| crystal | symmetry | theory | universal anisotropy index |
|---|---|---|---|
| PtMn2S4 | Fd-3m, No. 227 | ML-r2SCAN | 0.8 |
| K3Rb9Co4Rh8Se24 | Pm, No. 6 | ML-r2SCAN | 0.6 |
| NaLiTm2Ge2 | P-62m, No. 189 | ML-r2SCAN | 0.19 |
| BaZnSi6 | R-3m, No. 166 | ML-r2SCAN | 0.7 |
| Sc5Ge3O | P6_3/mcm, No. 193 | ML-r2SCAN | 0.05 |
| Sr2LaCu2GaO7 | Ima2 | ML-r2SCAN | 0.18 |
| Zr4GaGe | P4/mcc, No. 124 | ML-r2SCAN | 0.19 |
| Mg4Ag3Au | R-3m, No. 166 | ML-r2SCAN | 3 |
| Al3V8Fe4Mo | Pbcn | ML-r2SCAN | 0.15 |
| C11H13N5 | C2/c, No. 15 | ML-r2SCAN | 3 |
| Sc5Hf6B10C6 | P-3m1 | ML-r2SCAN | 0.09 |
| Ca2La31MgAu4 | C2/m | ML-r2SCAN | 0.5 |
| K4CdGa2H10 | Pnma, No. 62 | ML-r2SCAN | 0.19 |
| PMnW4 | P4/mmm | ML-r2SCAN | 0.3 |
| PtZr2Se6 | P-31m, No. 162 | ML-r2SCAN+rVV10 | 5 |
| La4Sn3O12 | P1, No. 1 | ML-r2SCAN | 0.4 |
| SiPtO | I4mm, No. 107 | ML-r2SCAN | 2.7 |
| RbZn2(BO3)F2 | Cm | ML-r2SCAN | 2.3 |
| RbLaZrAl3 | P-31m | ML-r2SCAN | 1.8 |
| Cs2TlMg3O12 | C2/c, No. 15 | ML-r2SCAN+U | 1.1 |
| CaYHf6In6Pd8 | Fm-3, No. 202 | ML-r2SCAN | 0.19 |
| NbWSeO3 | Pm | ML-r2SCAN+rVV10 | 8 |
| Sr4Se3S | R-3m | ML-r2SCAN+rVV10 | 0.6 |
| Zr2PdRu6 | P-3m1, No. 164 | ML-r2SCAN | 0.7 |